hexagonal BaTaNbO₆ [P6₃]
functional: ML-DFT (r2SCAN)
effective mass (holes): 3.24 mₑ